Estimates, from a fitted model

# ML-estimated static dielectric constant; ML-estimated highest phonon frequency [cm⁻¹]; ML-estimated volume per atom [Å³]
Hf3WO8: 22.0, 794, 11.44
GeTi0.71Hf0.29O3: 45.7, 790, 13.40
BaLi2Si2O6: 8.6, 1047, 12.23
Gd2TiNiO6: 25.1, 711, 11.62
Al0.63B0.37N: 9.3, 1051, 9.13
Sr2NiSi2O7: 8.4, 1033, 13.62
S7Ru2Sc2: 16.3, 417, 17.71
LiMg0.81Zn0.19PO4: 7.3, 1157, 10.08
Ba2NiGe2O7: 9.0, 860, 16.06
K2PbF4: 12.3, 330, 19.20
FBr: 4.59, 485, 21.9
RbNdNb2W3O16: 33.4, 1028, 14.24
Bi0.22Y0.78VO4: 16.9, 901, 13.53
MgCoAs2O7: 8.3, 952, 11.72
CuI2: 7.9, 184, 32.1
Ca2Pt2O5: 13.7, 631, 12.21
Ba2In0.98Sc0.02PMo0.02O6.06: 16.4, 968, 13.73
Li3Nb3Si2O13: 23.1, 1073, 11.45
Sn10Si3O16: 11.6, 912, 16.96
Ba4Zr3SnO12: 33.1, 742, 14.54
Tl2Mo2O7: 19.1, 907, 17.01
PbMo0.38Hf0.62O3 (P4mm): 154, 787, 13.81
ScTiNbO6 (Pnma): 41.2, 872, 11.52
Y0.21VBi0.79O4: 32.3, 920, 13.70